{"compound": "LaSeF (lanthanum fluoride selenide)", "space_group": "P63/mmc, No. 194", "system": "Mn_La defect", "method": "ML-r2SCAN with HSE06 band edges", "remark": "further charges may be stable", "transition level ε(+1/0) measured from the VBM [eV]": 0.5}
{"compound": "Ba2MgAs2", "space_group": "Cmc21, No. 36", "system": "Tb_Ba defect", "method": "ML-HSE06", "remark": "further charges may be stable; 4f levels left out", "transition level ε(+1/0) measured from the VBM [eV]": 1.5}
{"compound": "Al2Mo3O12 (aluminum molybdate)", "space_group": "Pbcn, No. 60", "system": "Ra_O defect", "method": "ML-HSE06", "remark": "further charges may be stable", "transition level ε(+1/0) measured from the VBM [eV]": 4.4}
{"compound": "RbGaS2", "space_group": "I-42d, No. 122", "system": "Ga_i defect", "method": "ML-r2SCAN with HSE06 band edges", "remark": "further charges may be stable", "transition level ε(+1/0) measured from the VBM [eV]": 2.8}
{"compound": "Tm3Al5O12 (TmAG)", "space_group": "Pmna, No. 53", "system": "vanadium atom occupying a Tm lattice site", "method": "ML-DD-RSH-CAM", "remark": "further charges may be stable; 4f levels left out", "transition level ε(+1/0) measured from the VBM [eV]": 2.4}
{"compound": "CsPO3NH3", "space_group": "P63", "system": "interstitial N", "method": "ML-HSE06", "remark": "further charges may be stable", "transition level ε(+1/0) measured from the VBM [eV]": 2.2}
{"compound": "Ga2GeSe", "space_group": "R3m, No. 160", "system": "Ge_Ga defect", "method": "ML-HSE06", "remark": "further charges may be stable", "transition level ε(+1/0) measured from the VBM [eV]": 1.1}
{"compound": "Ba3V2O8 (barium orthovanadate)", "space_group": "R-3m, No. 166", "system": "Mo_V defect", "method": "ML-HSE06", "remark": "further charges may be stable", "transition level ε(+1/0) measured from the VBM [eV]": 4.4}
{"compound": "Cs2MgH4", "space_group": "I4/mmm, No. 139", "system": "v_H defect", "method": "ML-DD-RSH-CAM", "remark": "further charges may be stable", "transition level ε(+1/0) measured from the VBM [eV]": 3.4}
{"compound": "Ge(SO3)2", "space_group": "P21/c, No. 14", "system": "C_O defect", "method": "ML-r2SCAN with HSE06 band edges", "remark": "further charges may be stable", "transition level ε(+1/0) measured from the VBM [eV]": 2.7}
{"compound": "AgZn3GaS5", "space_group": "P1", "system": "Sr on Ag's site", "method": "ML-r2SCAN with HSE06 band edges", "remark": "further charges may be stable", "transition level ε(+1/0) measured from the VBM [eV]": 2.8}
{"compound": "Li7TaO6", "space_group": "P-1, No. 2", "system": "v_O defect", "method": "ML-HSE06", "remark": "further charges may be stable", "transition level ε(+1/0) measured from the VBM [eV]": 4.4}
{"compound": "cubic double perovskite Sr2ScTaO6", "system": "Zr_Sc defect", "method": "ML-DD-RSH-CAM", "remark": "further charges may be stable", "transition level ε(+1/0) measured from the VBM [eV]": 5.8}
{"compound": "LaAs2", "space_group": "Cc", "system": "Te on As's site", "method": "ML-HSE06", "remark": "further charges may be stable", "transition level ε(+1/0) measured from the VBM [eV]": 0.9}
{"compound": "MgTe2 (magnesium ditelluride)", "space_group": "Pa-3, No. 205", "system": "Br_Te defect", "method": "ML-r2SCAN+rVV10 with HSE06 band edges", "remark": "further charges may be stable", "transition level ε(+1/0) measured from the VBM [eV]": 0.3}
{"compound": "Ga6Ge5", "space_group": "R-3c, No. 167", "system": "As_Ge defect", "method": "ML-r2SCAN with HSE06 band edges", "remark": "further charges may be stable", "transition level ε(+1/0) measured from the VBM [eV]": 0.7}